Estimates, from a fitted model

# ML-estimated Debye θ [K]; ML-estimated linear thermal expansion coefficient [ppm/K]; ML-estimated thermal conductivity [W/(m K)]; ML-estimated formation energy [eV/atom]
Sr2CuTe0.72W0.28O6 398, 10.9, 2.4, -2.26
LuSi2Y 376, 10.3, 22, -0.89
Pd4Nd3Ga4 234, 13.8, 11, -0.87
Ti5In0.06Sn2.94 322, 12.2, 3.3, -0.48
Al3NiSr 377, 14.9, 27, -0.42
Ni12ErB6 489, 10.2, 23, -0.38
Pt3Bi4Pr3 176, 13.2, 1.5, -0.96
Pd2InYb 199, 16.3, 32, -0.80